| Compound | Theory | Remark | Estimated optical gap E_opt from Tauc extrapolation [eV] |
|---|---|---|---|
| Hf15.8La8.8Si8.1Bi2.5O64.8 glass | ML-r2SCAN with HSE06's shift | a learned potential made the glass; this method failed a lab check | 4.87 |
| Si24.3B8Zr2.4O65.3 glass | ML-r2SCAN with HSE06's shift | a learned potential made the glass; this method failed a lab check | 6.41 |
| B/Y-doped SiO2 glass (16 cation % B and 8 cation % Y) | ML-r2SCAN with HSE06's shift | a learned potential made the glass; this method failed a lab check | 6.99 |
| Y39.2Hf3.9O37.6N19.3 glass | ML-r2SCAN with HSE06's shift | a learned potential made the glass; this method failed a lab check | 3.24 |
| Si32.1Hf6.1O32.1N29.6 glass | ML-r2SCAN with HSE06's shift | a learned potential made the glass; this method failed a lab check | 4.21 |
| indium-silicon-tellurium glass (12 at.% In, 25 at.% Si and 63 at.% Te) | ML-r2SCAN with HSE06's shift | a learned potential made the glass; this method failed a lab check | 1.10 |
| amorphous Al82Zn17Ge1 oxide | ML-r2SCAN with HSE06's shift | a learned potential made the glass; this method failed a lab check | 4.62 |
| amorphous Si67B20Ba13 oxide | ML-r2SCAN with HSE06's shift | a learned potential made the glass; this method failed a lab check | 6.79 |
| Hf22.4Y8.9Al4.3O64.5 glass | ML-r2SCAN with HSE06's shift | a learned potential made the glass; this method failed a lab check | 5.55 |
| Si29.7Ca12.7O28.2N29.3 glass | ML-r2SCAN with HSE06's shift | a learned potential made the glass; this method failed a lab check | 5.03 |
| Al20.7Si14.2W1.5O63.7 glass | ML-r2SCAN with HSE06's shift | a learned potential made the glass; this method failed a lab check | 5.29 |
| germanium-tellurium-selenium glass (4 at.% Ge, 66 at.% Te and 30 at.% Se) | ML-r2SCAN with HSE06's shift | a learned potential made the glass; this method failed a lab check | 0.62 |
| amorphous Te75Zr25 oxynitride with 35% N | ML-r2SCAN with HSE06's shift | a learned potential made the glass; this method failed a lab check | 2.80 |
| Al43.2Sc2.3O27.3N27.3 glass | ML-r2SCAN with HSE06's shift | a learned potential made the glass; this method failed a lab check | 4.23 |
| amorphous Y66Zr23Ti11 oxide | ML-r2SCAN with HSE06's shift | a learned potential made the glass; this method failed a lab check | 4.64 |
| W24.2Ba8.1O42N25.7 glass | ML-r2SCAN with HSE06's shift | a learned potential made the glass; this method failed a lab check | 3.31 |
| As7Sb3 glass | ML-r2SCAN with HSE06's shift | a learned potential made the glass; this method failed a lab check | 0.54 |
| germanium-arsenic-tellurium-selenium glass (36 at.% Ge, 18 at.% As, 28 at.% Te and 18 at.% Se) | ML-r2SCAN with HSE06's shift | a learned potential made the glass; this method failed a lab check | 0.65 |
| Ta16.3Zn6.2Ge5.6Ti4.6O67.3 glass | ML-r2SCAN with HSE06's shift | a learned potential made the glass; this method failed a lab check | 4.52 |
| amorphous Sb81Si19 oxide | ML-r2SCAN with HSE06's shift | a learned potential made the glass; this method failed a lab check | 3.25 |
| Si22.3Al6.5P3.8Mg1.7O65.6 glass | ML-r2SCAN with HSE06's shift | a learned potential made the glass; this method failed a lab check | 7.08 |
| Mg27.6P9.2Al5O58.2 glass | ML-r2SCAN with HSE06's shift | a learned potential made the glass; this method failed a lab check | 5.51 |
| silver-gallium-tellurium glass (61 at.% Ag, 2 at.% Ga and 37 at.% Te) | ML-r2SCAN with HSE06's shift | a learned potential made the glass; this method failed a lab check | 1.04 |
| Sn26.1Al4.9In3.8O65.2 glass | ML-r2SCAN with HSE06's shift | a learned potential made the glass; this method failed a lab check | 2.38 |